Estimates for ideal, clean interfaces

crystal, functional, remark, result
ZrRh3 (100) (Pm-3m) with a Na (110) (Im-3m) overlayer, estimated r2SCAN+rVV10, -, interface separation energy 1.5 J/m2
Ni3Se2 (01-12) (R32) with a LaSe (100) (Fm-3m) overlayer, estimated r2SCAN+rVV10, -, interface separation energy 1.2 J/m2
Sb (0001) (R-3m) with a TaIr3 (100) (Pm-3m) overlayer, estimated r2SCAN+rVV10, -, interface separation energy 2.8 J/m2
Sb(0001) on LaAlO3(10−10) (rhombohedral perovskite structure), estimated r2SCAN+rVV10, this method failed a lab check: a work of adhesion's change between two substrates, work of interfacial separation per unit area 0.4 J/m2